{"formula": "Hf4ZnPb2C2", "sg": "R3m", "xc": "ML-r2SCAN", "resistivity times mean free path along worst axis [×10⁻¹⁶ Ω m²]": 66}
{"formula": "Al-Zn-Ir-Pt compound AlZn₇Ir₂Pt₄", "sg": "P4̄m2", "xc": "ML-r2SCAN", "resistivity times mean free path along worst axis [×10⁻¹⁶ Ω m²]": 19.9}
{"formula": "Zr-Nb-Au compound ZrNb₆Au₆", "sg": "P6/mmm", "xc": "ML-r2SCAN", "resistivity times mean free path along worst axis [×10⁻¹⁶ Ω m²]": 22.7}
{"formula": "Ca-Ga-Pd compound Ca₂GaPd₂", "sg": "P4/mbm", "xc": "ML-r2SCAN", "resistivity times mean free path along worst axis [×10⁻¹⁶ Ω m²]": 21.1}
{"formula": "Sc4Ti2Cr3O3", "sg": "C2/c", "xc": "ML-r2SCAN", "resistivity times mean free path along worst axis [×10⁻¹⁶ Ω m²]": 102}
{"formula": "Er-Pd-Au compound Er₂Pd₅Au₅", "sg": "C2/m", "xc": "ML-r2SCAN", "resistivity times mean free path along worst axis [×10⁻¹⁶ Ω m²]": 24.0}
{"formula": "Mg-Pt-Cd-Ga compound MgPtCdGa", "sg": "P3̄m1", "xc": "ML-r2SCAN", "resistivity times mean free path along worst axis [×10⁻¹⁶ Ω m²]": 53}
{"formula": "Zn-Pd compound ZnPd", "sg": "Cmcm", "xc": "ML-r2SCAN", "resistivity times mean free path along worst axis [×10⁻¹⁶ Ω m²]": 14.5}
{"formula": "MnAl₇Ag₄Te₂₈Pt₈", "sg": "C2/m", "xc": "ML-r2SCAN+rVV10", "resistivity times mean free path along worst axis [×10⁻¹⁶ Ω m²]": 167}
{"formula": "Th-Ga-Sn compound Th₄GaSn₄", "sg": "C2/c", "xc": "ML-r2SCAN", "resistivity times mean free path along worst axis [×10⁻¹⁶ Ω m²]": 42.9}
{"formula": "Pd-Pt-Cu compound Pd₄Pt₅Cu₂", "sg": "C2/m", "xc": "ML-r2SCAN", "resistivity times mean free path along worst axis [×10⁻¹⁶ Ω m²]": 14.0}
{"formula": "BaSrAuSi₃ (barium strontium gold silicide)", "sg": "Cmme", "xc": "ML-r2SCAN", "resistivity times mean free path along worst axis [×10⁻¹⁶ Ω m²]": 154}
{"formula": "BiSc₄Te₃ (bismuth scandium telluride)", "sg": "P6̄m2", "xc": "ML-r2SCAN+rVV10", "resistivity times mean free path along worst axis [×10⁻¹⁶ Ω m²]": 35.0}
{"formula": "Zn-Ir-Co compound Zn₄IrCo₂", "sg": "P6₃/m", "xc": "ML-r2SCAN", "resistivity times mean free path along worst axis [×10⁻¹⁶ Ω m²]": 26.4}
{"formula": "Y₃Cu₄Si₂ (yttrium copper silicide)", "sg": "C2/m", "xc": "ML-r2SCAN", "resistivity times mean free path along worst axis [×10⁻¹⁶ Ω m²]": 36.4}
{"formula": "Ta₂Co₅GaB₂ (tantalum cobalt gallium boride)", "sg": "P3m1", "xc": "ML-r2SCAN", "resistivity times mean free path along worst axis [×10⁻¹⁶ Ω m²]": 39.0}
{"formula": "Bi₈Sb₃Te₄S", "sg": "R3̄m", "xc": "ML-r2SCAN+rVV10", "resistivity times mean free path along worst axis [×10⁻¹⁶ Ω m²]": 29.8}
{"formula": "Ca-Sc-In compound CaSc₂In₃", "sg": "P4/mmm", "xc": "ML-r2SCAN", "resistivity times mean free path along worst axis [×10⁻¹⁶ Ω m²]": 37.2}
{"formula": "Gd₄VCuSi₄ (gadolinium vanadium copper silicide)", "sg": "P4₂/mnm", "xc": "ML-r2SCAN", "resistivity times mean free path along worst axis [×10⁻¹⁶ Ω m²]": 64}
{"formula": "Cu-Zn-Al compound Cu₇ZnAl₄", "sg": "P1̄", "xc": "ML-r2SCAN", "resistivity times mean free path along worst axis [×10⁻¹⁶ Ω m²]": 13.5}
{"formula": "Zr-Cu compound Zr₄Cu₃", "sg": "I4/mmm", "xc": "ML-r2SCAN", "resistivity times mean free path along worst axis [×10⁻¹⁶ Ω m²]": 25.2}
{"formula": "Sr-Y-Ga-Ru compound SrYGaRu", "sg": "P2₁/m", "xc": "ML-r2SCAN", "resistivity times mean free path along worst axis [×10⁻¹⁶ Ω m²]": 45.4}
{"formula": "Sr-Rh-Sn compound Sr₄Rh₂Sn", "sg": "Cc", "xc": "ML-r2SCAN", "resistivity times mean free path along worst axis [×10⁻¹⁶ Ω m²]": 97}
{"formula": "Y6In7Ge5", "sg": "I4/mmm", "xc": "ML-r2SCAN", "resistivity times mean free path along worst axis [×10⁻¹⁶ Ω m²]": 36.4}
{"formula": "Y-Mg-Co-Rh compound Y₂Mg₄Co₃Rh₃", "sg": "P1", "xc": "ML-r2SCAN", "resistivity times mean free path along worst axis [×10⁻¹⁶ Ω m²]": 32.5}
{"formula": "Ba-Ni-Al compound BaNi₃Al₂", "sg": "P6/mmm", "xc": "ML-r2SCAN", "resistivity times mean free path along worst axis [×10⁻¹⁶ Ω m²]": 37.9}
{"formula": "U₄Si₄I₃", "sg": "C2/m", "xc": "ML-r2SCAN+rVV10", "resistivity times mean free path along worst axis [×10⁻¹⁶ Ω m²]": 301}
{"formula": "Ag-In compound Ag₅In₃", "sg": "Fmm2", "xc": "ML-r2SCAN", "resistivity times mean free path along worst axis [×10⁻¹⁶ Ω m²]": 13.5}
{"formula": "Cu-Sr-Ni compound Cu₃Sr₂Ni", "sg": "Immm", "xc": "ML-r2SCAN", "resistivity times mean free path along worst axis [×10⁻¹⁶ Ω m²]": 26.1}
{"formula": "Ta2NbMn3", "sg": "R-3m", "xc": "ML-r2SCAN", "resistivity times mean free path along worst axis [×10⁻¹⁶ Ω m²]": 18.2}
{"formula": "AgRu₃O₁₂ (silver ruthenium oxide)", "sg": "R3c", "xc": "ML-r2SCAN", "resistivity times mean free path along worst axis [×10⁻¹⁶ Ω m²]": 128}
{"formula": "PrSc₂Ni₈Ge₆ (praseodymium scandium nickel germanide)", "sg": "Imm2", "xc": "ML-r2SCAN", "resistivity times mean free path along worst axis [×10⁻¹⁶ Ω m²]": 35.5}